Within ML-r²SCAN+U, BiSiF₆ (space group R3̄, No. 148) is found to have a vibrational free energy (200 K) of 40 meV/atom.
BaNiS₂O₈ (space group C2/m, No. 12) was studied in ML-r²SCAN+U, where its vibrational free energy (200 K) equals 77 meV/atom.
SnTl₂Se₃ (space group P1̄, No. 2) was studied in ML-r²SCAN+rVV10, where its vibrational free energy (200 K) equals -32 meV/atom.
Within ML-r²SCAN+rVV10, GaBiSr₂Se₅ (space group Cmc2₁, No. 36) is found to have a vibrational free energy (200 K) of -10 meV/atom.
Within ML-DFT-r2SCAN, Be₄ScCa₃ (space group Cm, No. 8) is found to have a vibrational free energy (200 K) of 36 meV/atom.
Hg₃Sn₂Ag₁₄Cd₃Mg₆Se₂₁ (space group P2₁/m, No. 11) was studied in ML-r²SCAN+rVV10, where its vibrational free energy (200 K) equals -18 meV/atom.
CaSc₂Te₄ (space group C2/m, No. 12) was studied in ML-r²SCAN+rVV10, where its vibrational free energy (200 K) equals -6 meV/atom.
Zn5Ge5As3P7 (space group C2) was studied in ML-DFT-r2SCAN, where its vibrational free energy (200 K) equals 23 meV/atom.
Mg2SnSiAs4 (space group I-4) was studied in ML-r²SCAN+rVV10, where its vibrational free energy (200 K) equals 16 meV/atom.
SrSe₂O₆F₂ (space group P3̄, No. 147) was studied in ML-r²SCAN+rVV10, where its vibrational free energy (200 K) equals 50 meV/atom.
K₃Nb₃O₁₂Al₂ (space group P31m, No. 157) was studied in ML-DFT-r2SCAN, where its vibrational free energy (200 K) equals 56 meV/atom.
Sr3CoON2 (space group P4/mmm) was studied in ML-DFT-r2SCAN, where its vibrational free energy (200 K) equals 27 meV/atom.
Within ML-r²SCAN+rVV10, Tl₃SbS₃ (space group R3m, No. 160) is found to have a vibrational free energy (200 K) of -24 meV/atom.
Within ML-r²SCAN+U, TiRuO4 (space group I41/a) is found to have a vibrational free energy (200 K) of 64 meV/atom.
Within ML-r²SCAN+U, FeNb₂Na₃S₂O₆ (space group Cm, No. 8) is found to have a vibrational free energy (200 K) of 42 meV/atom.
Within ML-r²SCAN+U, K₃FeP₂O₈ (space group C2/c, No. 15) is found to have a vibrational free energy (200 K) of 64 meV/atom.
SnBa₄Ge₃Se₃ (space group Fdd2, No. 43) was studied in ML-DFT-r2SCAN, where its vibrational free energy (200 K) equals -20 meV/atom.
CdNdPO (space group P4/nmm, No. 129) was studied in ML-DFT-r2SCAN, where its vibrational free energy (200 K) equals 18 meV/atom.
Within ML-DFT-r2SCAN, AlAsO₄ (aluminum arsenate) (space group P1, No. 1) is found to have a vibrational free energy (200 K) of 76 meV/atom.
Sr3Ni4Sb2F20 (space group Cmcm) was studied in ML-DFT-r2SCAN, where its vibrational free energy (200 K) equals 29 meV/atom.
Sc4Bi3Te (space group Cmmm) was studied in ML-r²SCAN+rVV10, where its vibrational free energy (200 K) equals -6 meV/atom.
Within ML-DFT-r2SCAN, NaYSbO₄Cl (space group C2/m, No. 12) is found to have a vibrational free energy (200 K) of 42 meV/atom.
ordered CuIn₀.₅Ga₀.₅SbSe (space group C2, No. 5) was studied in ML-r²SCAN+rVV10, where its vibrational free energy (200 K) equals -6 meV/atom.
LaMo3(GaO3)4 (space group R32) was studied in ML-r²SCAN+U, where its vibrational free energy (200 K) equals 57 meV/atom.
ZnTiO₃ (zinc metatitanate) (space group C2/m, No. 12) was studied in ML-DFT-r2SCAN, where its vibrational free energy (200 K) equals 57 meV/atom.
Within ML-r²SCAN+rVV10, In3AsP2 (space group Imm2) is found to have a vibrational free energy (200 K) of 9 meV/atom.
Cu₃Ba₂Se₅ (space group Cmmm, No. 65) was studied in ML-DFT-r2SCAN, where its vibrational free energy (200 K) equals -12 meV/atom.
Within ML-DFT-r2SCAN, GeC (germanium carbide) (space group P3m1, No. 156) is found to have a vibrational free energy (200 K) of 81 meV/atom.
Mg2SnF6 (space group P-31m) was studied in ML-DFT-r2SCAN, where its vibrational free energy (200 K) equals 34 meV/atom.
ordered Bi₂Te₁.₅S₁.₅ (space group R3m, No. 160) was studied in ML-r²SCAN+rVV10, where its vibrational free energy (200 K) equals -18 meV/atom.
Sn₄Ca₆Te₁₁ (space group P1, No. 1) was studied in ML-r²SCAN+rVV10, where its vibrational free energy (200 K) equals -19 meV/atom.
PbBaS₂ (space group P2₁/c, No. 14) was studied in ML-r²SCAN+rVV10, where its vibrational free energy (200 K) equals -10 meV/atom.